Machine-learned estimates follow: all values approximate what the named method would give, and none is a calculation or measurement. Some random noise has been added.

Going by ML-r2SCAN+rVV10, the separation energy per unit area (after relaxation, impurity kept on the side that minimizes the energy) for TiAl(101) deposited over 1.2e15 atoms/cm² of C on tetragonal zirconia-type HfO2(101) (remark: this method failed a lab check: a work of adhesion's change between two substrates) should be 0.50 J/m².
ML-r2SCAN+rVV10 | the Cu(111)/Al2O3(11-20) (corundum structure) interface with 3.7e14 atoms/cm² of Cl (remark: this method failed a lab check: a work of adhesion's change between two substrates) | relaxed adhesion energy (work per area to split the interface, minimized over which surface keeps the impurity) | 0.4 J/m2
For Pd(111) bonded to wurtzite-type ZnO(10-10) with S at a dose of 4.0e14 cm^-2 in between (remark: not checked against measurements), the relaxed work of separation (impurity left on the energetically preferred surface) at the ML-r2SCAN level of theory is 0.35 J/m².
The ML-r2SCAN+rVV10 functional places the relaxed separation energy per unit area for the Pt3Sn(111)-on-MgF2(101) (rutile structure) interface carrying 3.0e14 H atoms per square centimetre (remark: this method failed a lab check: a work of adhesion's change between two substrates) at 0.60 J/m2.
Based on ML-r2SCAN, the interfacial work of separation (both surfaces relaxed, impurity retained by the one that binds it more strongly) for the Al3Sc(111)/rhombohedral oxyfluoride-type YOF(0001) junction incorporating a sheet density of 3.5e14 Ti atoms per cm² (remark: not checked against measurements) is estimated at 0.9 J/m2.
For the work of adhesion (energy per area to part the interface into relaxed surfaces, leaving the impurity where the energy is lower) for Sr-ended cubic perovskite-type SrVO3(001) covered first with Cl at an areal density of 3.4 nm^-2 and then with Pb(111) (remark: not checked against measurements), the ML-r2SCAN value is 0.1 J/m2.
For a system consisting of the NiAl(110)/C49-type HfSi2(101) boundary decorated with Cl at an areal density of 9.4 nm^-2 (remark: not checked against measurements), the ML-r2SCAN interfacial work of separation is 0.5 J/m².
Evaluating the relaxed separation work (lower of the values for leaving the impurity on the film or on the substrate) for Pt(111) in contact with YF3(010) (β-YF3 structure) across an interface containing Ti at 3/4 monolayer coverage (remark: this method failed a lab check: a work of adhesion's change between two substrates) with ML-r2SCAN+rVV10 gives 1.22 J/m².
The work of adhesion (energy per area to part the interface into relaxed surfaces, leaving the impurity where the energy is lower) obtained with ML-r2SCAN for Mo(110) bonded to rhombohedral perovskite-type LaAlO3(10-14) with O at 9.9 atoms per nm² in between (remark: not checked against measurements) is about 1.43 J/m2.
